These calculated values have been blurred a little, so none is exact

With approximate HSE06, we obtain for Mg on Al's site next to a vacancy of Al in alpha-Al2O3 (R-3c) (remark: Mg_Al–v_Al(+2) can rearrange into a lower defect; the host may rearrange around Mg_Al–v_Al(+2); Mg_Al–v_Al can rearrange into a lower defect; v_Al(+2) can rearrange into a lower defect; the host may rearrange around v_Al(+2); v_Al can rearrange into a lower defect) a binding energy (positive if they attract) (Mg_Al(0) + v_Al(+2) → Mg_Al–v_Al(+2)) of 0.7 eV.
With approximate HSE06, we obtain for the N-Mg pair (NO–MgZr) in monoclinic zirconium dioxide (P21/c, No. 14) (remark: Mg_Zr–N_O(+5) has rearranged away from the named sites; Mg_Zr–N_O(+5) may not be converged) a binding energy (positive if they attract) (Mg_Zr(0) + N_O(+5) → Mg_Zr–N_O(+5)) of 3.26 eV.
Calculations on the Sn-Sn pair (SnHf–SnHf) in baddeleyite-type hafnia with approximate HSE06 yield a binding energy (positive if they attract) (Sn_Hf(0) + Sn_Hf(+1) → Sn_Hf–Sn_Hf(+1)) of -0.02 eV.
Calculations on the vacancy-N pair (VO–NO) in HZO (Pc, No. 7) (an ordered alloy) with approximate HSE06 (remark: a level of N_O–v_O may be missing) yield a binding energy (positive if they attract) (N_O(-1) + v_O(+2) → N_O–v_O(+1)) of 0.51 eV.
Calculations on the C-In pair (C_i–In_Si) in silicon with approximate HSE06 yield a binding energy (positive if they attract) (between neutral defects) of 1.6 eV.
Calculations on the Si-S pair (SiC–SC) in 4H-silicon carbide with approximate HSE06 yield a binding energy (positive if they attract) (Fermi level at the valence band's top) of -0.39 eV.
Calculations on a vacancy of Ti next to interstitial H in rutile TiO2 (P42/mnm) with approximate HSE06 (remark: sensitive to the host's soft mode; the host may rearrange around v_Ti–H_i(+1); the host may rearrange around v_Ti(0)) yield a binding energy (positive if they attract) (v_Ti(0) + H_i(+1) → v_Ti–H_i(+1)) of 0.23 eV.
Calculations on the Si-Si pair (SiN–SiN) in beta-silicon nitride with approximate HSE06 (remark: Si_N–Si_N(-4) may not be converged; some electrons of Si_N–Si_N(-4) may be the host's own) yield a transition level above valence band (-2/-4) of 5.33 eV.
Calculations on the vacancy-Cu pair (VO–CuZn) in zinc(II) oxide with approximate HSE06 yield a transition level above valence band (+1/-1) of 1.77 eV.
With approximate r2SCAN, we obtain for Co migration by the interstitial mechanism in SrTiO3 (I4/mcm) (tetragonal, charge +3, unpaired electrons: 2) (remark: If the spin changes on the way, to 4 unpaired electrons, the barrier in HSE06 could be as low as 1.76 eV) a migration barrier (in all three dimensions) of 2.07 eV.
Calculations on Ga on Sn's site next to In on Sn's site in rutile SnO2 (P42/mnm) with approximate HSE06 (remark: the host may rearrange around Ga_Sn–In_Sn(0)) yield a binding energy (positive if they attract) (Ga_Sn(0) + In_Sn(0) → Ga_Sn–In_Sn(0)) of 0.68 eV.
With approximate HSE06, we obtain for Al on Si's site next to As on Si's site in alpha-quartz SiO2 (P3221) a binding energy (positive if they attract) (Fermi level at mid-gap) of 0.94 eV.